Surrogate-model predictions

We ran surrogate DFT-r2SCAN on Ca migration by the interstitial mechanism in SiC (F-43m) (3C, charge +2) and found that its migration barrier is 2.27 eV.